Approximate values: calculated results with some random noise added.

Here the dopant segregation energy referenced to the bulk for the Ga-for-Si substitution at plane 2, site 3 (4-fold coordinated by Si) in a-Ti<sub>0.50</sub>Si<sub>0.50</sub>-on-Si contact sample 22 is given by approximate HSE06 with spin–orbit coupling as about -0.98 eV.
Property: dopant segregation energy referenced to the bulk; system: the P-doped a-Ti<sub>0.50</sub>(Si,Ge)0.50/Si<sub>0.5</sub>Ge<sub>0.5</sub> junction (dopant in place of Ge at film site 3, adjacent to 5 Ti and 2 Ge, sample 3); approximate HSE06 with spin–orbit coupling value: -1.6 eV.
The predicted dopant segregation energy referenced to the bulk for P for Si in plane 1 (site 1, with 3 Ti, 2 Ge and 1 Si as neighbours) at a contact of amorphous Ti0.62(Si,Ge)0.38 on Si0.5Ge0.5, sample 3, using approximate HSE06 with spin–orbit coupling, is -1.58 eV.
Approximate HSE06 with spin–orbit coupling predicts the dopant segregation energy referenced to the bulk for the P-for-Si substitution at plane 3, site 1 (4-fold coordinated by Si) in a-Ti<sub>0.33</sub>Si<sub>0.67</sub>-on-Si contact sample 2 to be -0.8 eV.
The approximate r2SCAN (VASP, relaxed, spin orbit: False) number for the dopant segregation energy referenced to the bulk of substitutional Sb on the Si site (site 5, 7 Ti and 1 Ge neighbors) in the amorphous Ti<sub>0.50</sub>(Si,Ge)0.50 contact film on Si<sub>0.5</sub>Ge<sub>0.5</sub> (sample 21) is about -1.38 eV.
If you need the dopant segregation energy referenced to the bulk for the In-for-Si substitution at plane 3, site 4 (4-fold coordinated by Si) in a-Ti<sub>0.50</sub>Si<sub>0.50</sub>-on-Si contact sample 3, approximate r2SCAN (VASP, relaxed, spin orbit: False) gives about -0.93 eV.
Based on approximate HSE06 with spin–orbit coupling, the dopant segregation energy referenced to the bulk for the Ga-doped a-Ti<sub>0.50</sub>(Si,Ge)0.50/Si<sub>0.5</sub>Ge<sub>0.5</sub> junction (dopant in place of Ge at film site 1, adjacent to 5 Ti and 1 Ge, sample 13) is estimated at -0.64 eV.
Next is the S-for-Si substitution at plane 1, site 1 (4-fold coordinated by Si) in a-Ti<sub>0.50</sub>Si<sub>0.50</sub>-on-Si contact sample 20, where approximate HSE06 with spin–orbit coupling puts the dopant segregation energy referenced to the bulk at -1.17 eV.
As for P for Si in plane 3 (site 1, with 4 Si as neighbours) at a contact of amorphous Ti0.33Si0.67 on Si, sample 4, the dopant segregation energy referenced to the bulk with approximate HSE06 with spin–orbit coupling comes out at about -0.84 eV.
For an amorphous Ti<sub>0.50</sub>(Si,Ge)0.50 contact to Si<sub>0.5</sub>Ge<sub>0.5</sub> with Ge replaced by S in the film (site 15 of wide sample 7, neighbors: 5 Ti, 1 Ge), the approximate HSE06 with spin–orbit coupling dopant segregation energy referenced to the bulk is about -3.34 eV.
Checked the approximate r2SCAN (VASP, unrelaxed, k points: 3) dopant segregation energy referenced to the bulk for Al for Si in plane 3 (site 1, with 1 Ge and 3 Si as neighbours) at a contact of amorphous Ti0.50(Si,Ge)0.50 on Si0.5Ge0.5, wide sample 3 and got about -0.28 eV.
Q: What is the approximate r2SCAN (VASP, relaxed, cells: 2) dopant segregation energy referenced to the bulk for the As_Si defect at film site 8 of Si/a-Ti<sub>0.50</sub>Si<sub>0.50</sub> interface sample 1 (coordination environment: 7 Ti, 1 Si)? A: -1.23 eV.
In approximate r2SCAN (VASP, relaxed, spin orbit: False), the dopant segregation energy referenced to the bulk associated with In for Si in plane 2 (site 4, with 4 Si as neighbours) at a contact of amorphous Ti0.50Si0.50 on Si, sample 10 is -1.1 eV.
For the B_Si defect at film site 8 of Si/a-Ti<sub>0.50</sub>Si<sub>0.50</sub> interface sample 1 (coordination environment: 7 Ti, 1 Si), approximate r2SCAN (VASP, relaxed) gives the dopant segregation energy referenced to the bulk as about -0.6 eV.
Approximate r2SCAN (VASP, relaxed) predicts the dopant segregation energy referenced to the bulk for In for Si in plane 1 (site 1, with 1 Ti and 4 Si as neighbours) at a contact of amorphous Ti0.50Si0.50 on Si, sample 10 to be about -0.8 eV.
